Estimated by a model fitted to DFT

cubic boron nitride, fluorine-for-nitrogen substitution complexed with a silicon-for-boron substitution by ML-HSE06 => pair binding energy (positive means attraction) for $\mathrm{F_{N}}^{-2}$ + $\mathrm{Si_{B}}^{-1}$ -> ($\mathrm{F_{N}}$–$\mathrm{Si_{B}}$)$^{-3}$ 3.89 eV